Machine-learning estimates, not calculations

Ca on Ga's site next to Ni on Ga's site in β-Ga2O3 was studied in ML-HSE06, where its binding energy (positive if they attract) (Ca_Ga(-1) + Ni_Ga(-1) → Ca_Ga–Ni_Ga(-2)) equals -0.32 eV.

Within surrogate HSE06, Re on La's site next to W on Al's site in rhombohedral perovskite LaAlO3 is found to have a charge-conserving binding energy for Re_La(0) + W_Al(+1) → Re_La–W_Al(+1) of 0.89 eV.

The nearest-neighbour pair of an interstitial F atom and one Cl atom in an interstitial position in silicon was studied in surrogate HSE06 (remark: shallow levels aren't counted), where its position of the +2/0 level above the VBM equals 0.22 eV.

Vacancy-assisted As on O sites (with V_O) carrying total charge +1 in Y3Al5O12 (Ia-3d) (garnet) was studied in ML-predicted r2SCAN, where its energy barrier for diffusion (excluding formation) equals 2.56 eV.

Sr_Be + V_Be complex in the -2 charge state in wurtzite BeO was studied in ML-r2SCAN, where its kinetic barrier to long-range diffusion equals 2.88 eV.

The nearest-neighbour pair of La substituting for Sr and As substituting for O in tetragonal SrTiO3 (I4/mcm) was studied in ML-estimated HSE06, where its complex binding energy with E_F at the conduction band's bottom equals -0.04 eV.

Within surrogate HSE06, Li at a Ce site paired with Mo in place of one Ce atom in fluorite CeO2 (remark: shallow levels aren't counted) is found to have an energy of the -1/-2 transition below the conduction band bottom of 0.54 eV.

Within ML-estimated HSE06, substitutional S on the P site and C at a site normally held by In side by side in zinc-blende InP is found to have a fixed-charge binding energy (q = 0) of 1.16 eV.

Sc substituting for Si next to a vacancy on the Si site in α-quartz SiO2 was studied in surrogate HSE06 (remark: shallow levels aren't counted), where its thermodynamic +1/0 level above the valence band equals 1.05 eV.

Within ML-HSE06, a vacant Sn site and Si substituting for O side by side in rutile SnO2 (P42/mnm) is found to have a binding energy associated with Si_O(+2) + v_Sn(0) → Si_O–v_Sn(+2) of 7.95 eV.

The Si_In-N_i pair in In0.5Ga0.5As, with In and Ga in alternate (001) planes (the real alloy is mostly random) was studied in ML-estimated HSE06 (remark: shallow levels aren't counted), where its thermodynamic +1/0 level above the valence band equals 0.07 eV.

Ti on Mo's site next to Y on Mo's site in 2H-MoS2 was studied in estimated HSE06, where its binding energy (positive if they attract) (Ti_Mo(-1) + Y_Mo(-1) → Ti_Mo–Y_Mo(-2)) equals -0.01 eV.

Vacancy-assisted Co on Si sites (with V_Si) in NiSi2 (Fm-3m) (fluorite-type) was studied in estimated r2SCAN, where its migration barrier equals 1.79 eV.

Within estimated HSE06, In at a site normally held by C with substitutional Se on the C site as its nearest neighbour in C (Fd-3m) is found to have a complex binding energy for total charge 0 of 1.1 eV.

Within ML-estimated HSE06, the In_La-W_La complex in hexagonal La2O3 (remark: shallow levels aren't counted) is found to have a +3/+2 level relative to the VBM of 2.84 eV.

The Zr_B substitutional defect directly beside W substituting for B in cubic BN was studied in estimated HSE06, where its binding energy of the pair in charge state +2 equals -0.03 eV.

Within surrogate HSE06, phosphorus at an indium site beside cadmium replacing a gallium atom in InGaZnO4 (P2/m) (an ordered alloy) is found to have a binding energy (positive if they attract) (Cd_Ga(-1) + P_In(+2) → Cd_Ga–P_In(+1)) of 0.89 eV.

Within estimated HSE06, one Co atom in an interstitial position as a nearest neighbour of the Mn-on-Ti substitution in rutile TiO2 (remark: shallow levels aren't counted) is found to have a E_C − ε(+4/+3) of 2.7 eV.

Within estimated HSE06, Ti occupying one Ca site and the Nb-on-Ca substitution side by side in cubic CaF2 is found to have a binding energy (positive if they attract) (Nb_Ca(-1) + Ti_Ca(-1) → Nb_Ca–Ti_Ca(-2)) of 0.74 eV.

Interstitial Ge diffusion in ZrO2 (P21/c) (monoclinic, charge +2) was studied in ML-HSE06, where its long-range migration barrier equals 2.71 eV.

The -2 state of the Sc_Si-V_Si pair in SiC (F-43m) (3C) was studied in ML-estimated r2SCAN, where its energy barrier for diffusion (excluding formation) equals 3.96 eV.

The Bi_Ge-V_Ge complex in diamond-cubic Ge (Fd-3m) was studied in surrogate HSE06 (remark: shallow levels aren't counted), where its charge transition level (0/-1) below the conduction band minimum equals 0.57 eV.

Li occupying one Zn site immediately neighbouring one Y atom in place of a host Zn atom in wurtzite ZnO (P63mc) was studied in estimated HSE06, where its binding energy associated with Li_Zn(-1) + Y_Zn(+1) → Li_Zn–Y_Zn(0) equals 0.62 eV.

Be on the Hf sublattice as a nearest neighbour of In occupying one Hf site in o-HfO2 (Pca21) was studied in surrogate HSE06, where its binding energy (positive if they attract) (Fermi level at the conduction band's bottom) equals -0.07 eV.

A Na atom occupying a Si site paired with a Pt atom occupying a Ge site in zinc-blende SiGe (an ordered alloy) was studied in ML-estimated HSE06 (remark: shallow levels aren't counted), where its transition level above valence band (-1/-2) equals 0.72 eV.

Within estimated HSE06, one As atom in place of a host Y atom in the first coordination shell of a single O interstitial in bixbyite Y2O3 is found to have an association energy for As_Y(0) + O_i(-2) → As_Y–O_i(-2) of 0.43 eV.

A nearest-neighbor pair of substitutional zinc on the aluminum sublattice and substitutional selenium on the nitrogen sublattice in wurtzite AlN was studied in ML-estimated HSE06, where its binding energy of the complex formed via Se_N(+1) + Zn_Al(+1) → Se_N–Zn_Al(+2) equals 1.6 eV.

Within ML-predicted HSE06, an extra Cu atom between lattice sites adjacent to the C_Zr substitutional defect in HfZrO4 (Pc) (an ordered alloy) (remark: shallow levels aren't counted) is found to have a transition level above valence band (+3/+2) of 0.73 eV.

The Hf_i-O_i pair in HfSiO4 (I41/amd) was studied in ML-HSE06, where its binding energy in the neutral charge state equals 7.4 eV.

A complex of a single O atom replacing N and a single K interstitial at nearest-neighbour separation in β-Si3N4 was studied in ML-predicted HSE06 (remark: shallow levels aren't counted), where its ε(0/-2) − E_V equals 4.43 eV.

A substitutional tin impurity at the gallium site paired with an interstitial vanadium atom in zinc-blende gallium arsenide was studied in ML-predicted HSE (remark: shallow levels aren't counted), where its transition level above valence band (+3/+2) equals 0.07 eV.

Within ML-estimated r2SCAN, the +4 state of Sn atom at an interstitial site in orthorhombic Si2N2O is found to have a diffusion barrier of 1.48 eV.